All values below are estimates from a machine-learned model of what the named method would give, not calculations or measurements. Some random noise has been added.

The segregation energy (negative when the best interface site is more stable than a site inside the semiconductor) that ML-estimated r2SCAN assigns to a single Fe interstitial where BeAu meets Si(111) (remark: an idealized interface) is -1.70 eV.
The table lists the ML-estimated r2SCAN interfacial dopant segregation energy for substitutional As at the interface of Si(110) with an overlayer of Mo3Ge (remark: an idealized interface) as -0.8 eV.
The ML-estimated r2SCAN dopant segregation energy (positive if the dopant prefers the semiconductor interior to every interface site) for substitutional Se at the buried interface of Gd3Si5-covered Ge(111) (remark: an idealized interface) is -2.8 eV.
Our ML-estimated r2SCAN estimate of the relaxed adhesion energy (work per area to split the interface, minimized over which surface keeps the impurity) for the Os(0001)/GeO2(110) (rutile structure) boundary decorated with 0.58 ML of H (remark: not checked against measurements) is 0.1 J/m2.
Applied to the Sr-on-Si substitution with the In-on-Si substitution as its nearest neighbour in Si (Fd-3m), ML-estimated HSE06 gives the neutral complex binding energy as about 0.9 eV.
Property: complex binding energy (sum of the two neutral formation energies minus that of the neutral pair); system: a single Si atom replacing P directly beside Co substituting for Ga in zinc-blende GaP; ML-estimated HSE06 value: 0.7 eV.
